Surrogate-model predictions

surrogate r2SCAN predicts that N_Te + V_Te complex with charge 0 in CdTe (zinc-blende) has a migration barrier of 2.01 eV.